Calculated results with some random noise added

We ran approximate HSE06 on the C_O-F_O pair in monoclinic HfO2 (remark: C_O–F_O(+5) may not be converged) and found that its binding energy of the complex formed via C_O(+4) + F_O(+1) → C_O–F_O(+5) is -1.19 eV.
When an extra N atom between lattice sites as a nearest neighbour of the N_i defect in wurtzite GaN is calculated with approximate HSE06, the binding energy evaluated at the valence band's top is 1.19 eV.